Estimates, from a fitted model

# ML-estimated elastic constant C33 [GPa]; ML-estimated mean atomic volume [Å³]; ML-estimated coefficient of linear thermal expansion [10⁻⁶/K]
Be1 Sb2 110, 25, 8.2
C1 Si1 Sn1 Ti1 240, 15.4, 9.0
F2 11, 15.2, 44.1